Machine-learning estimates, not calculations

* Cd(10-10) [P63/mmc]/CuSbS2(001) [Pnma] interface: estimated r2SCAN+rVV10 (remark: this method failed a lab check: work of separation) separation work 0.6 J/m2
* Pm-3m LaMg(100) on R-3m CdCN2(01-12): estimated r2SCAN+rVV10 (remark: this method failed a lab check: work of separation) separation work 1.8 J/m2
* Fd-3m MgAl2O4(100) on F-43m GaP(110): estimated r2SCAN+rVV10 separation work 1.7 J/m2
* TbHg(100) [Pm-3m]/ZrSi2(021) [Cmcm] interface: estimated r2SCAN+rVV10 separation work 2.8 J/m2
* TbAs(100) [Fm-3m]/RbI(110) [Fm-3m] interface: estimated r2SCAN+rVV10 (remark: this method failed a lab check: work of separation) separation work 0.3 J/m2
* Sr3SiO(010) [Pnma]/HfO2(100) [Pca21] interface: estimated r2SCAN+rVV10 separation work 1.5 J/m2
* NbGa3(001) [I4/mmm]/YNiBi(110) [F-43m] interface: estimated r2SCAN+rVV10 (remark: this method failed a lab check: work of separation) separation work 2.1 J/m2
* NiAl(111) [Pm-3m]/LaSn3(100) [Pm-3m] interface: estimated r2SCAN+rVV10 separation work 2.7 J/m2
* Ni2Si(101) [Pnma]/BaMg2As2(0001) [P-3m1] interface: estimated r2SCAN+rVV10 (remark: this method failed a lab check: work of separation) separation work 1.6 J/m2
* WC(10-11) [P-6m2]/ZrPtGe(100) [Pnma] interface: estimated r2SCAN+rVV10 separation work 4.6 J/m2
* PdCoO2(01-12) [R-3m]/AgGaTe2(101) [I-42d] interface: estimated r2SCAN+rVV10 (remark: this method failed a lab check: work of separation) separation work 0.8 J/m2
* TmAu(111) [Pm-3m]/TaRu(110) [P4/mmm] interface: estimated r2SCAN+rVV10 separation work 3.3 J/m2
* R3m NiS(11-20) on P63/mmc Ti2GaN(10-10): estimated r2SCAN+rVV10 separation work 1.7 J/m2
* YGe3(001) [Cmcm]/Sr2PdO3(001) [Immm] interface: estimated r2SCAN+rVV10 (remark: this method failed a lab check: work of separation) separation work 1 J/m2
* Cmc21 Cs2Se3(010) on R-3m SrCN2(01-12): estimated r2SCAN+rVV10 separation work 0.3 J/m2
* Na(100) [Im-3m]/PtGeSe(010) [Pca21] interface: estimated r2SCAN+rVV10 (remark: this method failed a lab check: work of separation) separation work 1.3 J/m2